Machine-learning estimates, not calculations

ML-predicted HSE06 gives the phosphorus-hydrogen pair (P_Hf–Hᵢ) in baddeleyite-type hafnium dioxide a binding energy (positive if they attract) (P_Hf(-1) + H_i(-1) → P_Hf–H_i(-2)) of 0.99 eV.
surrogate HSE06 gives the oxygen-tungsten pair (O_N–W_Ga) in gallium(III) nitride a binding energy (positive if they attract) (O_N(+1) + W_Ga(+3) → O_N–W_Ga(+4)) of -2.09 eV.
estimated HSE06 gives Lu on Al's site next to Ta on Al's site in wurtzite AlN (P63mc) a binding energy (positive if they attract) (Lu_Al(0) + Ta_Al(-1) → Lu_Al–Ta_Al(-1)) of 0.67 eV.
ML-estimated HSE06 gives the arsenic-tellurium pair (As_Si–Te_C) in 4H-carborundum a binding energy (positive if they attract) (As_Si(+1) + Te_C(0) + e⁻ → As_Si–Te_C(0)) of 0.55 eV.
surrogate HSE06 predicts that the niobium-chromium pair (Nb_Ga–Crᵢ) in indium gallium zinc oxide (P2/m) (ordered arrangement of the alloy atoms) has a binding energy (positive if they attract) (Nb_Ga(+2) + Cr_i(+2) → Nb_Ga–Cr_i(+4)) of -1.08 eV.
surrogate HSE06 gives the silver-vacancy pair (Ag_Si–V_Si) in elemental silicon a binding energy (positive if they attract) (Ag_Si(-1) + v_Si(-1) → Ag_Si–v_Si(-2)) of 3.02 eV.
surrogate HSE06 gives F on O's site next to interstitial Co in bixbyite In2O3 (Ia-3) a binding energy (positive if they attract) (F_O(+1) + Co_i(+1) → F_O–Co_i(+2)) of -0.33 eV.
estimated HSE06 gives the nitrogen-tin pair (N_O–Sn_Ga) in monoclinic gallia a binding energy (positive if they attract) (Fermi level at mid-gap) of 0.38 eV.